Machine-learning estimates, not calculations

compound & method & work of separation [J/m²] \\
\hline
KLaTe2(10-14) deposited on CsH(110) & estimated r²SCAN+rVV10 & 0.48 \\